Neural-network predictions (not calculations).

compound  space group  method  result
Mg2NbGa intermetallic  P4/mmm  ML-DFT-r2SCAN  hydrostatic bulk modulus 87 GPa
MnSn2F6 (manganese tin fluoride)  P-1  ML-r2SCAN+U and HSE06  electronic polarisability 13.6 Å³ per formula unit
Mg2InS4  P-1  ML-r2SCAN+SOC  r2SCAN gap with the coupling 2.04 eV
SnAl2TiO6 (tin aluminum titanium oxide)  P-1  ML-DFT-r2SCAN  vibrational free energy (100 K) 75.4 meV/atom